Surrogate-model predictions

crystal & symmetry & case & method & remark & result \\
\hline
fluorite CaF2 & - & complex of lutetium at a calcium site and an extra, interstitial sodium atom & ML-estimated HSE06 & shallow levels aren't counted & transition level above valence band (+2/0) 8.13 eV \\
monoclinic HfO2 & - & C at a site normally held by Hf immediately neighbouring Lu on the Hf sublattice & estimated HSE06 & - & binding energy of the pair in charge state -5 -0.49 eV \\
zinc-blende ZnSe & F-43m & Sc_Zn-V_Se pair & ML-estimated HSE06 & shallow levels aren't counted & transition level for +3/+1 relative to the VBM 0.84 eV \\
β-Ga2O3 & - & complex of Re on the Ga sublattice and substitutional Lu on the Ga site at nearest-neighbour separation & ML-predicted HSE06 & shallow levels aren't counted & location of ε(+3/+2) above the valence band edge 1.44 eV \\
Si-I & - & single Ni interstitial directly beside a single Au atom replacing Si & ML-HSE06 & - & binding energy of the +1 complex 0.64 eV \\
3C-SiC & - & mobile interstitial Cr with charge +3 & ML-predicted r2SCAN & - & hopping barrier for long-range diffusion 3.2 eV \\
BN & F-43m & vacancy-mediated Re_B (V_B partner) in the -3 charge state, zinc-blende & ML-r2SCAN & - & migration barrier 3.72 eV \\
SiGe, ordered as zinc blende (the real alloy is random) & - & Ni_i defect immediately neighbouring Se at a site normally held by Ge & ML-HSE06 & - & binding energy in the neutral charge state 0.38 eV \\